Calculated results with some random noise added

Compound & Symmetry & Case & Functional & Remark & Result \\
\hline
4H-silicon carbide & #186 & (Si_C–Ti_Si) defect complex & approximate HSE06 & - & binding energy E_b for Si_C⁰ + Ti_Si¹⁻ → (Si_C–Ti_Si)¹⁻ (positive if bound) 0.74 eV \\
hexagonal gallium(III) nitride & - & (B_Ga–V_Ga) defect complex & approximate HSE06 & B_Ga–v_Ga(+2) can rearrange into a lower defect; the host may rearrange around B_Ga–v_Ga(+2); B_Ga–v_Ga can rearrange into a lower defect & binding energy E_b for B_Ga¹⁺ + V_Ga¹⁺ → (B_Ga–V_Ga)²⁺ (positive if bound) 0.48 eV \\
HZO & #7 & (Ta_Hf–V_Zr) defect complex, an ordered alloy & approximate HSE06 & Ta_Hf–v_Zr can rearrange into a lower defect; v_Zr can rearrange into a lower defect & binding energy E_b for Ta_Hf⁰ + V_Zr⁴⁻ → (Ta_Hf–V_Zr)⁴⁻ (positive if bound) 0 eV \\
hafnia & #29 & (C_O–Si_Hf) defect complex & approximate HSE06 & - & binding energy E_b for C_O²⁻ + Si_Hf⁰ → (C_O–Si_Hf)²⁻ (positive if bound) 1.1 eV \\
θ-aluminum oxide & - & (F_O–Hf_Al) defect complex & approximate HSE06 & - & binding energy E_b for F_O⁰ + Hf_Al¹⁻ → (F_O–Hf_Al)¹⁻ (positive if bound) 1.74 eV \\